Machine-learning estimates, not calculations

ML-r2SCAN run on anatase titanium dioxide (I4₁/amd, no. 141), interstitial phosphorus diffusion, 1- charge state finished: migration barrier = 1.42 eV
ML-r2SCAN run on SiC (P63mc), N migration by the interstitial mechanism, 4H, charge +1 finished: migration barrier = 2.46 eV
ML-predicted r2SCAN run on ZnS (F-43m), Ta migration by the vacancy mechanism, zinc-blende, on Zn's site, paired with a vacancy of Zn, charge 0 finished: migration barrier = 1.63 eV
ML-estimated r2SCAN run on fluorite-type calcium fluoride (Fm3̄m, no. 225), interstitial selenium diffusion, 2+ charge state finished: migration barrier = 1.44 eV
surrogate r2SCAN run on ZrO2 (P42/nmc), Cr migration by the interstitial mechanism, tetragonal, charge +4 finished: migration barrier = 2.27 eV
surrogate r2SCAN run on monoclinic hafnia (P2₁/c, no. 14), interstitial boron diffusion, 1+ charge state finished: migration barrier = 1.45 eV
estimated HSE06 run on MgO (Fm-3m), Y migration by the interstitial mechanism, rock-salt, charge +3 finished: migration barrier = 2.91 eV
surrogate r2SCAN run on garnet YAG (Ia3̄d, no. 230), interstitial tantalum diffusion, 2+ charge state finished: migration barrier = 1.48 eV
ML-predicted r2SCAN run on zincblende boron arsenide (F4̄3m, no. 216), vacancy-assisted diffusion of substitutional tantalum on boron sites, 2+ charge state finished: migration barrier = 3.85 eV
ML-predicted r2SCAN run on NiSi (Pnma), N migration by the vacancy mechanism, orthorhombic, on Ni's site, paired with a vacancy of Ni finished: migration barrier = 2.17 eV
ML-predicted r2SCAN run on zincblende indium phosphide (F4̄3m, no. 216), vacancy-assisted diffusion of substitutional strontium on indium sites, 4- charge state finished: migration barrier = 2.01 eV
ML-HSE06 run on bixbyite indium(III) oxide (Ia3̄, no. 206), vacancy-assisted diffusion of substitutional phosphorus on indium sites, 1- charge state finished: migration barrier = 2.85 eV
surrogate HSE06 run on bixbyite scandia (Ia3̄, no. 206), interstitial molybdenum diffusion, 3+ charge state finished: migration barrier = 2.33 eV
ML-estimated HSE06 run on wurtzite aluminum nitride (P6₃mc, no. 186), vacancy-assisted diffusion of substitutional antimony on aluminum sites, 3- charge state finished: migration barrier = 2.82 eV
ML-predicted r2SCAN run on zircon-type ZrSiO₄ (I4₁/amd, no. 141), interstitial antimony diffusion, 1- charge state finished: migration barrier = 0.49 eV
ML-r2SCAN run on zincblende gallium arsenide (F4̄3m, no. 216), interstitial niobium diffusion, 5+ charge state finished: migration barrier = 2.45 eV